Machine-learning estimates for materials that may not exist (not first-principles results):

| compound | space group | case | theory | remark | result |
|---|---|---|---|---|---|
| tetragonal Bi1 O5 S2 Ti2 Y2 | No. 123 | - | ML-DFT (r2SCAN) | - | plasma energy 2.32 eV |
| Li3Y2ScS6 | C2/m | (101) surface, from the bulk band edges | ML-hybrid DFT (HSE06) | - | ionisation energy 5.95 eV |
| triclinic Ag2 O7 W2 | No. 2 | chlorine atom occupying an oxygen lattice site (Cl_O) | ML-hybrid DFT (HSE06) | further charges may be stable | trap level E_t − E_v (1+/0) 2.09 eV |
| SrZn7Ir14SeS35 | C2/m | - | ML-r2SCAN+rVV10 | - | ΔH_f -0.64 eV/atom |